Rough figures, taken from calculations and perturbed at random.

For Zn₀.₃₇₅Cd₀.₆₂₅S₀.₆₈₇₅Te₀.₃₁₂₅/Zn₀.₁₂₅Cd₀.₈₇₅S₀.₆₂₅Se₀.₃₇₅, strained to InP (110), the approximate HSE06 with spin–orbit coupling valence band discontinuity ΔE_v (positive if higher in Zn₀.₃₇₅Cd₀.₆₂₅S₀.₆₈₇₅Te₀.₃₁₂₅) is about 0.25 eV.
In this work, the impurity segregation energy from the bulk for B for Si in plane 5 (site 3, with 4 Si as neighbours) at a contact of amorphous Ti0.50Si0.50 on Si, sample 6 at the approximate HSE06 with spin–orbit coupling level is about -0.65 eV.
Approximate r2SCAN+rVV10 with HSE06 band edges valence band discontinuity ΔE_v (positive if higher in BiOI) for a SnS₂/BiOI van der Waals heterostructure (remark: this method failed a lab check: barrier for holes): about 0.00 eV.
For the valence band discontinuity ΔE_v (positive if higher in SnS) of a CH/SnS van der Waals heterostructure (remark: this method failed a lab check: barrier for holes), approximate r2SCAN+rVV10 with HSE06 band edges yields about 0.29 eV.
The entry for In migration by the vacancy mechanism in Ru (P63/mmc, hcp, on Ru's site, paired with a vacancy of Ru) records the approximate DFT-r2SCAN diffusion activation energy as 4.90 eV.
Based on approximate r2SCAN+rVV10 with HSE06 band edges, the valence band discontinuity ΔE_v (positive if higher in InSe) for an InSe(0001) (P6₃/mmc)/La₂GeI₂(0001) junction is estimated at about -0.71 eV.
Estimated (0/3-) charge transition level below the CBM for a complex of Si replacing Hf and a vacant Hf site in baddeleyite-type HfO₂ (remark: the host may rearrange around Si_Hf–v_Hf(0); Si_Hf–v_Hf can rearrange into a lower defect) (approximate DFT-HSE06): 3.67 eV.
